Estimated by a model fitted to DFT

{"compound": "SrMg(110) [Pm-3m] deposited on CaH₂(001) [Pnma]", "method": "ML-predicted r2SCAN+rVV10", "remark": "this method failed a lab check: work of separation", "work of separation [J/m²]": 1.03}
{"compound": "Cu₂GeS₃(010) [Cc] deposited on LaOS(111) [Cmce]", "method": "ML-predicted r2SCAN+rVV10", "work of separation [J/m²]": 0.58}